ML estimates (not simulated directly):

[ML-DFT (r2SCAN)] AlMgNaP2 (space group P3m1), temperature: 300: lattice contribution to the thermal conductivity at 300 K (directional average, single isotope per element, r2SCAN + BTE) = 4.7 W/(m·K)